Compound & Space group & Case & Functional & Remark & Result \\
\hline
Pd(111)–Bi$_2$Te$_3$ monolayer interface & - & - & ML-r²SCAN+rVV10 with HSE06 band edges & this method failed a lab check & Schottky barrier to the conduction band -0.41 eV \\
Ga$_2$MgP$_4$ & Fd$\bar{3}$m & - & ML-DFT (r2SCAN) & - & shear modulus 31.8 GPa \\
Li2Mn4FeGaO8 & Cc & - & ML-r²SCAN+U & - & bulk modulus B 105 GPa \\
amorphous lanthanum scandium magnesium silicon oxide (Sc/(La+Sc+Mg+Si) = 0.29, Mg/(La+Sc+Mg+Si) = 0.25, Si/(La+Sc+Mg+Si) = 0.13) & - & - & ML-DFT (r2SCAN) & a learned potential made the glass & ε(0) 17.8 \\
AuCu$_3$ on a Si(100) substrate, with segregated As & - & - & ML-r²SCAN with HSE06 band edges & this method failed a lab check & Schottky barrier to the conduction band 0.38 eV \\
SnGaIrCa & C2/m & - & ML-DFT (r2SCAN) & - & E$_f$ -0.65 eV/atom \\
BaRuAs$_2$O$_8$ & P$\bar{3}$ & - & ML-DFT (r2SCAN) & - & low-frequency dielectric constant 13.2 \\
MgSSe (50% Se)/MgSSe (75% Se) grown on ZnTe(001) & - & - & ML-HSE06 + SOC & this method failed a lab check & conduction band discontinuity ΔE$_c$ (positive if higher in MgS$_{0.25}$Se$_{0.75}$) -0.06 eV \\
Sn(100)–GaTe monolayer interface & - & - & ML-r²SCAN+rVV10 with HSE06 band edges & this method failed a lab check & Schottky barrier to the conduction band 0.64 eV \\
Ni$_2$NbY$_2$ & Immm & - & ML-DFT (r2SCAN) & - & bulk modulus B 100 GPa \\
SnMn$_3$ZrO$_8$ & P4$_2$nm & temp. 300 K & ML-r²SCAN+U & - & isotopically pure lattice thermal conductivity 5.8 W/(m K) \\
CuMgO3 & R-3 & (01-12) surface, from the bulk band edges & ML-DFT (r2SCAN) & - & ionization potential 6.03 eV \\
La3Al5O12 & Ia-3d & neutral O vacancy, O-rich & ML-hybrid DFT (HSE06) & - & defect formation enthalpy ΔH$_f$ 6.63 eV \\
TaON(100)/Si(110) stack, coincidence cell 3 & - & - & ML-r²SCAN+rVV10 with HSE06 band edges & - & valence band discontinuity ΔE$_v$ (positive if higher in TaON) -2.29 eV \\
TiAl$_3$(112) on a Si(100) substrate & - & - & ML-r²SCAN+rVV10 & this method failed a lab check & separation work 2.36 J/m² \\
C$_{14}$H$_{11}$KO$_4$ & P2$_1$ & - & ML-r²SCAN+rVV10 & - & E$_f$ -0.34 eV/atom \\
monolayer BiOI on CoSi2(111) & - & - & ML-r²SCAN+rVV10 & - & work of adhesion W$_{adh}$ for rigid separation 0.28 J/m² \\
Pt$_3$Sn(111)/delafossite-structured CuAlO$_2$(01$\bar{1}$2) interface & - & - & ML-r²SCAN+rVV10 with HSE06 band edges & - & Schottky barrier to the conduction band 2.01 eV \\
Cd$_2$YSbO$_6$ & P4/n & - & ML-DFT (r2SCAN) & - & effective mass of a hole (m*$_h$) 3.7 mₑ \\
SnMnCa(110) slab & P4/nmm & from the bulk band edges & ML-DFT (r2SCAN) & - & ionization potential 3.59 eV \\
β-Al1.5Ga0.5O3/β-AlGaO3 on β-Al0.25Ga1.75O3(010) & - & - & an ML model of a dielectric-dependent hybrid + SOC & this method failed a lab check & conduction band discontinuity ΔE$_c$ (positive if higher in β-AlGaO$_3$) -0.39 eV \\
AlY$_4$LiSi$_2$ & I4/mcm & - & ML-DFT (r2SCAN) & - & estimated E$_g$ 0.00 eV \\
amorphous niobium lithium germanium zirconium oxide (Li/(Nb+Li+Ge+Zr) = 0.24, Ge/(Nb+Li+Ge+Zr) = 0.15, Zr/(Nb+Li+Ge+Zr) = 0.11) & - & - & ML-DFT (r2SCAN) & a learned potential made the glass & ε(0) 17.7 \\
grossite Al$_4$CaO$_7$(100) slab & - & - & ML-DFT (r2SCAN) & - & ionization potential 6.47 eV \\